Approximate values: calculated results with some random noise added.

The approximate HSE06 functional places the 2D migration barrier in the (0 0 1) plane for Fe hopping between interstitial positions in tetragonal tin(II) oxide (+1 charge state, unpaired electrons: 3) at about 0.08 eV.
Turning to a crystalline Mo3YC4 gate electrode on ZrO2 (remark: a learned potential made the glass), the approximate r²SCAN unrelaxed work of separation amounts to about 3.8 J m-2.
The short answer is that the approximate r²SCAN diffusional activation energy for vacancy-assisted diffusion of substitutional Mg on Ir sites in fcc iridium is about 4.26 eV.
In the approximate HSE06 description of the complex formed by a F-on-O substitution and a Zr-on-Hf substitution in ferroelectric orthorhombic hafnium(IV) oxide (remark: some electrons of F_O–Zr_Hf(-3) may be the host's own), the metastable (3-/2-) level relative to the valence band maximum is 4.87 eV.
With approximate r²SCAN, the barrier to migration in the [0 1 0] direction for S hopping between interstitial positions in β-gallium sesquioxide (neutral) is 0.1 eV.
The table lists the approximate PBE0 (+/2+) level relative to the valence band maximum for the complex formed by a Ca-on-Al substitution and a La-on-Al substitution in α-aluminum(III) oxide (R-3c) (remark: the host may rearrange around Ca_Al–La_Al(+1)) as about 0.6 eV.
For vacancy-assisted diffusion of substitutional W on Ru sites in hcp elemental ruthenium, we find the approximate r²SCAN diffusional activation energy to be 5.5 eV.
Estimated work of separation per unit area for a film of rhombohedral MgAl2Se4(0001) on orthorhombic ScAlN2(010) [wurtzite (10-10)] (approximate r2SCAN+rVV10): about 0.5 J m-2.
In approximate HSE06, the E(Si site, bulk Si0.75Ge0.25) − E(main interface site) associated with In in place of Ge or Si at the interface of Si0.75Ge0.25 on Si(001) (1.69×10¹⁴ per cm²) (remark: the alloy is an ordered stand-in) is about 0.0 eV.
Checked the approximate r²SCAN (2-/0) level relative to the valence band maximum for the complex formed by a P-on-Si substitution and a P-on-Si substitution in hafnium(IV) silicate (I41/amd) and got 4.90 eV.
For B substituting for Ge or Si at the Si0.5Ge0.5/Si(001) heterointerface (1.69 × 10¹⁴ atoms per square centimeter) (remark: the alloy is an ordered stand-in), the partitioning energy (bulk Si0.5Ge0.5 minus bulk Si) at the approximate r²SCAN level of theory is about -0.13 eV.
Q: What is the approximate r2SCAN (VASP, on a learned potential's structure, cutoff ev: 450, mesh ang: 32) segregation energy normalized by the number of defects for a Σ11(332) grain boundary in copper with oxygen occupying interstitial position 1? A: -0.91 eV.
In this work, the ΔG_seg at grain boundaries for the Hg impurity in Pt at T = 500 K at the approximate r²SCAN level is about -0.25 eV.
Note on the complex formed by a F vacancy defect and interstitial H in calcium difluoride (Fm-3m) (remark: the atom fills the vacancy): metastable (0/+) level's depth below the conduction band minimum with approximate HSE06 is 6.07 eV.
Approximate r2SCAN+rVV10 with HSE06 band edges puts the conduction band offset (top layer relative to the bottom layer) for GaSe on PdSe2 at about 0.3 eV.
For the complex formed by a F-on-O substitution and a N-on-O substitution in rutile germanium(IV) oxide, we find the approximate PBE0 complex binding energy (positive means attraction) for F(O)⁺ + N(O)⁻ -> (F(O)–N(O))⁰ to be about 0.7 eV.
